Estimated by a model fitted to DFT

## interface between sodium(110) and dititanium nitride (101)
surrogate r2SCAN+rVV10 results
remark: this method has passed no lab check, and failed one on pairs that react
work of separation W_sep: 1.1 J/m²